Properties predicted by machine learning for known or invented materials (not calculations).

Q: What does ML-DFT (r2SCAN) give for a TaGe2/AlAs (001) stack?
A: The interfacial energy per unit area (γ_int) is 1.4 J/m².

Q: What does ML-DFT (r2SCAN) give for BeV7Si2H3 (space group C2/m)?
A: The bulk modulus K is 186 GPa.

Task: estimate the ML-DFT (r2SCAN) result for crystalline TiYN2 on amorphous ZrO2 with 2 O/nm² between them (remark: a learned potential made the glass; this method failed a lab check).
Answer: effective gate work function φ_m,eff 3.8 eV

Q: What does ML-r2SCAN+rVV10 give for Si–Ca–Ti–B–O glass (19.6 at.% Si, 7.3 at.% Ca, 5.8 at.% Ti, 3.6 at.% B and 63.6 at.% O) (remark: a learned potential made the glass)?
A: The elastic modulus is 65 GPa.

Task: estimate the ML-r2SCAN with HSE06 band edges result for interstitial Ne in Sr2NbN3 (space group C2/c) (in the growth that favours it most) (remark: further charges may be stable).
Answer: defect formation energy with E_F halfway between the VBM and CBM 1.3 eV

Task: estimate the ML-DFT (r2SCAN) result for GePd3Hf4Ti8S24 (space group P-31m, no. 162).
Answer: bulk modulus K 57 GPa

Task: estimate the ML-DD-RSH-CAM result for a Va_{As} center in BeMgGe2As4 (space group I-4, no. 82) (remark: further charges may be stable).
Answer: (+/0) thermodynamic transition level above the valence band edge 0.3 eV

Task: estimate the ML-r2SCAN on a learned potential's paths result for Y vacancy diffusion in Sc2YN (space group P63/mmc, no. 194) (path: the easiest).
Answer: activation barrier for hopping 1.1 eV

Task: estimate the ML-DFT (r2SCAN) result for a Ti5CaSr2Ba2S5O10(20-1) slab (space group Pm, no. 6).
Answer: surface energy σ 0.8 J/m²

Q: What does ML-r2SCAN+rVV10 give for single-layer InSe supported on Re (10-10)?
A: The unrelaxed work of separation W_sep is 4.0 J/m².

Q: What does ML-HSE06 + spin-orbit coupling give for GaAs0.0625Sb0.9375/In0.9375Ga0.0625As0.25P0.75 on GaAs(001) (remark: this method failed a lab check)?
A: The valence-band offset (GaAs0.0625Sb0.9375 minus In0.9375Ga0.0625As0.25P0.75) is 1.2 eV.

Task: estimate the ML-r2SCAN+rVV10 result for single-layer antimonene supported on NiSi2 (110).
Answer: unrelaxed work of separation W_sep 0.6 J/m²

Q: What does ML-r2SCAN+rVV10 give for Ca (001) on a LaInO3 (100) substrate (remark: this method failed a lab check)?
A: The ideal work of separation is 2.3 J/m².

Task: estimate the ML-r2SCAN+rVV10 with HSE06 band edges result for tetragonal FeNi (001) on top of trirutile Bi2MgO6 (100) (remark: this method failed a lab check).
Answer: electron barrier height -1.0 eV

Q: What does ML-r2SCAN+rVV10 with HSE06 band edges give for a Va_{Ag} center in InCd2AgSe4 (space group I-42m, no. 121) (Δμ at the growth limit of lowest defect ΔH_f) (remark: further charges may be stable)?
A: The defect formation energy with E_F halfway between the VBM and CBM is 0.5 eV.

Q: What does an ML model of a dielectric-dependent hybrid + spin-orbit coupling give for AgNbO3/Ba0.5Sr0.5TiO3 on SrTiO3(001) (remark: this method failed a lab check)?
A: The conduction-band offset (Ba0.5Sr0.5TiO3 minus AgNbO3) is 0.5 eV.